{"formula": "1L SnS2 in contact with Ga(010)", "xc": "ML-r²SCAN+rVV10", "work of separation without relaxation [J/m²]": 5.67}
{"formula": "1L GaTe in contact with Pd(110)", "xc": "ML-r²SCAN+rVV10", "work of separation without relaxation [J/m²]": 1.57}
{"formula": "monolayer HfS2 on In(001)", "xc": "ML-r²SCAN+rVV10", "work of separation without relaxation [J/m²]": 0.45}
{"formula": "1L MoSe2 in contact with Bi(0001)", "xc": "ML-r²SCAN+rVV10", "work of separation without relaxation [J/m²]": 0.29}